{"compound": "Ba2Ge6S11", "space_group": "R-3c", "system": "(10-11) surface", "method": "ML-DFT (r2SCAN)", "predicted gap at face [eV]": 1.4}
{"compound": "Ca6Mg10Si6Te4P13", "space_group": "C2/m, no. 12", "system": "calculated at 300 K", "method": "ML-r²SCAN+rVV10", "frequency below which heat is carried (50%) [cm-1]": 49}
{"compound": "VZnAl2", "space_group": "P4/mmm, no. 123", "method": "ML-DFT (r2SCAN)", "interband ε2 (1 eV)": 26}
{"compound": "Cu2GaGe", "space_group": "P2_1/m, no. 11", "method": "ML-DFT (r2SCAN)", "reflectance (650 nm) [%]": 72}
{"compound": "Al0.3125In0.6875As/GaSb heterojunction, strained to In0.875Al0.125As (001)", "method": "ML-HSE06 + SOC", "predicted second layer's gap [eV]": 0.6}
{"compound": "C14O4Cl4F6", "space_group": "P-1, no. 2", "method": "ML-r²SCAN+rVV10", "distance to the next conduction band [eV]": 0.9}
{"compound": "Na5Ce3S8", "space_group": "R-3m, no. 166", "method": "ML-DFT (r2SCAN)", "mean sound speed [km/s]": 3.0}
{"compound": "C8H14F3PS", "space_group": "P-1, no. 2", "method": "ML-r²SCAN + SOC", "valence spin splitting coefficient α [eV Å]": 0.000}
{"compound": "YCoGa", "space_group": "C2/m, no. 12", "method": "ML-DFT (r2SCAN)", "density [g/cm³]": 6.5}
{"compound": "KRb2AlS3", "space_group": "C2/m, no. 12", "method": "ML-r²SCAN+rVV10 shifted to the HSE06 gap", "direct absorption at 589 nm [per μm]": 0}
{"compound": "Si30H20Cd3Al14S12", "space_group": "P-1, no. 2", "method": "ML-r²SCAN + SOC", "valence spin splitting [meV]": 0.0}
{"compound": "NbIn5Al", "space_group": "I422, no. 97", "method": "ML-DFT (r2SCAN)", "reflectance (550 nm) [%]": 60}
{"compound": "V15Fe2Co", "space_group": "C2/m, no. 12", "method": "ML-DFT (r2SCAN)", "reflectance (dip in reflectance) [%]": 56}
{"compound": "V6InSi2Sn3Au10", "space_group": "P-4, no. 81", "method": "ML-DFT (r2SCAN)", "plasmonic quality −ε1/ε2 at 633 nm": 0.0}
{"compound": "LaMg6Zn5Pt3Au6", "space_group": "Fm-3m", "method": "ML-DFT (r2SCAN)", "hydrostatic bulk modulus [GPa]": 106}
{"compound": "Zr2Ti3Sn4", "space_group": "P2_1/c, no. 14", "method": "ML-DFT (r2SCAN)", "unscreened plasma energy of free electrons [eV]": 2.2}
{"compound": "GaAgCoS4", "space_group": "Imma, no. 74", "method": "ML-DFT (r2SCAN)", "Poisson ratio": 0.37}
{"compound": "LiAlHfSe4", "space_group": "I-4, no. 82", "method": "ML-HSEsol", "predicted least direct gap [eV]": 3.0}
{"compound": "ZrTi8Bi2Sb2Mo2", "space_group": "Cmcm, no. 63", "method": "ML-DFT (r2SCAN)", "highest plasma frequency [eV]": 2.4}
{"compound": "Y3GaHf", "space_group": "P1, no. 1", "method": "ML-r²SCAN+rVV10", "resistivity times mean free path [×10⁻¹⁶ Ω m²]": 42}
{"compound": "Pd8In2As", "space_group": "P4/mmm", "method": "ML-DFT (r2SCAN)", "reflectance (633 nm) [%]": 67}
{"compound": "Zr6MnS2", "space_group": "P6_3/mmc, no. 194", "method": "ML-DFT (r2SCAN)", "size of the spin polarisation at Fermi level [%]": 1}
{"compound": "Ca2PdGe6", "space_group": "Amm2", "method": "ML-DFT (r2SCAN)", "states at the Fermi level [per eV per atom]": 0.32}
{"compound": "La5GeBi4", "space_group": "I4/m, no. 87", "method": "ML-r²SCAN+rVV10", "reflectance (650 nm) [%]": 33}